Estimates, from a fitted model

Columns: ML-estimated room-temperature thermal conductivity [W/(cm K)]; ML-estimated average atomic volume [Å³]
PtSb3: 0.054 25.2
Cs0.08Rb1.92SnCu3F12 (R-3, no. 148): 0.0149 15.29
Pt2P3: 0.124 16.09
CeHoS3: 0.0122 23.1
Sn4GeTe4: 0.0080 30.9
KZnBi (P4/nmm, no. 129): 0.0175 31.3
ZnVAs: 0.0363 15.46
Mg2Ge0.9Si0.1: 0.0426 21.7
Nb0.9947Al0.0053: 0.440 18.14
Zr5.95Cr0.85Te2.1S0.1: 0.0499 21.2
BaWO3: 0.428 13.35
AgTe2P: 0.0299 25.4
NiTeAs (Pbca, no. 61): 0.218 18.68
CsLaCo3W2S11: 0.0131 22.6
Mn1.92Mg0.08O3: 0.0372 10.33
Ba0.42Cd1.58SnO4: 0.0234 13.45
CuFe0.4Pd0.6S2 (I-42d, no. 122): 0.052 18.04
NiGa5S8: 0.0272 20.6
NaK9Te5: 0.0120 40.8
Ca1.004Mg0.5892Ni0.3928Fe0.011Mn0.003C2O6: 0.0397 10.58
Li6Zn3La4Se12: 0.0136 23.2
Re3ClO4: 0.052 15.72
Cd0.35Zn0.65Te: 0.0261 29.8
Zr0.05Ti0.95FeCo0.25Sb: 0.075 16.36